Machine-learning estimates, not calculations

- trigonal TiSe2(0001) grown on TiSi2(010) (Cmcm): ML-r2SCAN+rVV10 interface separation energy 1.56 J/m2
- rutile IrO2(100) grown on monoclinic HgCdO2(11-1): ML-r2SCAN+rVV10 (remark: this method failed a lab check: work of separation) interface separation energy 1.45 J/m2
- P42/mnm CrO2(110) on Imma Zn2SnO4(100) [spinel (110)]: ML-r2SCAN+rVV10 (remark: this method failed a lab check: work of separation) interface separation energy 1.68 J/m2
- tetragonal Hf2Ge(101) grown on tetragonal Zr2Si(101): ML-r2SCAN+rVV10 interface separation energy 3.82 J/m2
- Ca(001)/YTaO4(010) interface: ML-r2SCAN+rVV10 (remark: this method failed a lab check: a work of adhesion's change between two substrates) work of interfacial separation per unit area 1.05 J/m2
- C49 ZrSi2(001) grown on trigonal BaMg2Bi2(10-11): ML-r2SCAN+rVV10 (remark: this method failed a lab check: work of separation) interface separation energy 0.9 J/m2
- monoclinic Pt3Si(11-1) grown on PbFCl-type NdSF(001): ML-r2SCAN+rVV10 (remark: this method failed a lab check: work of separation) interface separation energy 1.31 J/m2
- orthorhombic PdSi(011) grown on oP10-CrB4(100): ML-r2SCAN+rVV10 interface separation energy 3.91 J/m2
- R-3c Al2O3(0001) on R-3m SmSI(0001): ML-r2SCAN+rVV10 interface separation energy 0.47 J/m2
- rhombohedral RbTbS2(10-14) grown on rhombohedral RbHoS2(10-14): ML-r2SCAN+rVV10 interface separation energy 0.97 J/m2
- Fm-3m Rh(100) on F-43m GaP(100): ML-r2SCAN+rVV10 (remark: this method failed a lab check: work of separation) interface separation energy 4.22 J/m2
- rock-salt PaN(111) grown on rhombohedral PtTe(0001): ML-r2SCAN+rVV10 interface separation energy 2.22 J/m2
- tetragonal Mn2Au(103) grown on bcc W(100): ML-r2SCAN+rVV10 interface separation energy 3.97 J/m2
- orthorhombic TiGe2(010) grown on cubic GaSb(100): ML-r2SCAN+rVV10 (remark: this method failed a lab check: work of separation) interface separation energy 1.28 J/m2
- orthorhombic SrSi6N8(100) grown on rhombohedral KNdTe2(10-14): ML-r2SCAN+rVV10 interface separation energy 1.18 J/m2
- TiSi2(010) (Fddd) grown on orthorhombic SiS2(110): ML-r2SCAN+rVV10 (remark: this method failed a lab check: work of separation) interface separation energy 0.5 J/m2
- Fm-3m Cs2ZrCl6(100) on P-3m1 CaCd2P2(0001): ML-r2SCAN+rVV10 interface separation energy 0.2 J/m2
- Fm-3m NdN(100) on I4/mmm Ba2SnO4(001): ML-r2SCAN+rVV10 interface separation energy 0.76 J/m2
- B2 TiRe(100) grown on cubic PtAl(100): ML-r2SCAN+rVV10 interface separation energy 4.06 J/m2
- half-Heusler VFeSb(110) grown on cubic YNiBi(110): ML-r2SCAN+rVV10 interface separation energy 2.12 J/m2
- fcc Co(100) grown on cubic GaAs(100): ML-r2SCAN+rVV10 (remark: this method failed a lab check: work of separation) interface separation energy 2.53 J/m2
- trigonal HfSe2(0001) grown on orthorhombic Ca3VN3(010): ML-r2SCAN+rVV10 interface separation energy 0.78 J/m2
- Pm-3m LaZn(100) on I4/mcm Co2B(211): ML-r2SCAN+rVV10 interface separation energy 3.59 J/m2
- orthorhombic IrSi(010) grown on tetragonal CuInS2(101): ML-r2SCAN+rVV10 (remark: this method failed a lab check: work of separation) interface separation energy 1.76 J/m2